Machine-learning estimates, not calculations

| Crystal | Functional | Remark | Work of separation [J/m^2] |
|---|---|---|---|
| nickel monosilicide (011) on zinc pyrovanadate (111) | ML-predicted r2SCAN+rVV10 | this method failed a lab check: work of separation | 1.62 |
| lanthanum bismuthide (100) on Nb4N5(100) | ML-predicted r2SCAN+rVV10 | - | 1.13 |
| tantalum nitride (10-10) (P-6m2) on SrGa4(112) | ML-predicted r2SCAN+rVV10 | - | 1.33 |
| I-42m Zr3GeO8(101) on P2/c Lu2WO6(100) | ML-predicted r2SCAN+rVV10 | - | 2.09 |
| cobalt(II,III) oxide (110) on gallium arsenide (110) | ML-predicted r2SCAN+rVV10 | - | 1.44 |
| TbZn(100) on ditantalum boride (001) | ML-predicted r2SCAN+rVV10 | - | 3.71 |
| PrMg2(110) on hafnium trisulfide (001) | ML-predicted r2SCAN+rVV10 | this method failed a lab check: work of separation | 2.11 |
| platinum manganese (101) on ZnPtF6(01-12) | ML-predicted r2SCAN+rVV10 | this method failed a lab check: work of separation | 1.92 |
| Pm-3m Ni3Ge(110) on Cmcm CaTi2O4(021) | ML-predicted r2SCAN+rVV10 | - | 3.66 |
| titanium(0001) on barium hexafluorotitanate (10-10) | ML-predicted r2SCAN+rVV10 | this method failed a lab check: work of separation | 1.15 |
| triiron aluminide (111) on lanthanum oxysulfide (0001) | ML-predicted r2SCAN+rVV10 | this method failed a lab check: work of separation | 2.4 |
| tantalum nitride (11-20) (P-62m) on calcium hydride bromide (001) | ML-predicted r2SCAN+rVV10 | this method failed a lab check: work of separation | 0.26 |
| SrPd2(100) on lanthanum fluorosulfide (001) | ML-predicted r2SCAN+rVV10 | this method failed a lab check: work of separation | 1.49 |
| Im-3m Mo(100) on I-43d Bi4Si3O12(100) | ML-predicted r2SCAN+rVV10 | this method failed a lab check: work of separation | 2.33 |
| molybdenum monoboride (110) covered by lead(111) | ML-predicted r2SCAN+rVV10 | this method has passed no lab check, and failed one on pairs that react | 1.7 |
| Cmcm CaAg(111) on P42/mnm SnO2(101) | ML-predicted r2SCAN+rVV10 | this method failed a lab check: work of separation | 2.83 |
| Fm-3m PbSe(100) on Fm-3m KI(100) | ML-predicted r2SCAN+rVV10 | - | 0.24 |
| Al5C3N(0001) on yttrium oxyfluoride (0001) | ML-predicted r2SCAN+rVV10 | - | 0.51 |
| Bi3Se4(0001) on Cu2CdGeTe4(110) | ML-predicted r2SCAN+rVV10 | this method failed a lab check: work of separation | 0.38 |
| P21/c As2S3(010) on R3m CsGeI3(11-20) | ML-predicted r2SCAN+rVV10 | - | 0.19 |
| tungsten monoboride (112) covered by niobium(110) | ML-predicted r2SCAN+rVV10 | this method has passed no lab check, and failed one on pairs that react | 4.85 |
| titanium carbide (110) covered by copper(111) | ML-predicted r2SCAN+rVV10 | this method has passed no lab check, and failed one on pairs that react | 3.57 |
| trinickel boride (001) on PtCoO2(0001) | ML-predicted r2SCAN+rVV10 | - | 5.63 |
| Ti3AlN(100) on vanadium(110) | ML-predicted r2SCAN+rVV10 | - | 3.97 |